Output of a DFT surrogate for known or invented materials (not first-principles results)

* intermetallic ZrNbCo4 (space group P-3m1), (01-12) surface plane: ML-RPBE adsorption energy of N by RPBE -1.75 eV
* Pb3ZnMg3Y4Eu5 (space group P2_1/m), (12-1) surface plane: ML-RPBE adsorption energy of CH3 by RPBE 0.13 eV
* intermetallic BaBi3 (space group P6_3/mmc), (10-10) surface plane: an ML model of the study of adsorption in HSE06 (starting from r2SCAN's structures) adsorption energy of H by HSE06 0.44 eV
* ScAu3 (space group Pmmn), (021) surface: an ML model of the study of adsorption in HSE06+D4 (starting from r2SCAN's structures) adsorption energy of CO by HSE06+D4 -0.86 eV
* La3AsSe3 (space group P21/m), (001) surface: ML-RPBE adsorption energy of OH by RPBE 0.29 eV
* Ta3Sc6C6S2Cl (space group P-3m1), (10-12) surface plane: ML-RPBE adsorption energy of C by RPBE 2.30 eV
* intermetallic ScCu2Ga (space group Fm-3m), (110) surface plane: ML-RPBE adsorption energy of N by RPBE -1.63 eV
* intermetallic MgBi4In (space group F-43m), (100) surface plane: an ML model of the study of adsorption in HSE06+D4 (starting from r2SCAN's structures) adsorption energy of C by HSE06+D4 4.52 eV
* lithium barium strontium antimonide Li2BaSrSb2 (space group P-3m1), (10-11) surface plane: an ML model of the study of adsorption in HSE06+D4 (starting from r2SCAN's structures) adsorption energy of S by HSE06+D4 -1.26 eV
* mercury cadmium sulfide HgCdS2 (space group P3m1), (11-20) surface plane: an ML model of the study of adsorption in HSE06+D4 (starting from r2SCAN's structures) adsorption energy of CO by HSE06+D4 -0.33 eV
* ReSiTc2As12W6 (space group P6/m), (11-20) surface plane: ML-r2SCAN adsorption energy of S by r2SCAN -1.54 eV
* CrGeSbO6 (space group P4_2nm), (110) surface plane: an ML model of the study of adsorption in HSE06 (starting from r2SCAN's structures) adsorption energy of CO by HSE06 -0.81 eV